Surrogate-model predictions

## Pm-3m TlBr(110) on Fm-3m KCl(100)
ML-predicted r2SCAN+rVV10 results
interface separation energy: 0.3 J/m²

## Pm-3n V3Sn(110) on P-3m1 Ti2O(10-10)
ML-predicted r2SCAN+rVV10 results
interface separation energy: 5.1 J/m²

## F-43m GaSb(100) on Fm-3m Mg2Si(110)
ML-predicted r2SCAN+rVV10 results
interface separation energy: 1 J/m²

## P6/mmm TiB2(10-12) on I4/mmm OsAl2(001)
ML-predicted r2SCAN+rVV10 results
remark: this method failed a lab check: work of separation
interface separation energy: 3.8 J/m²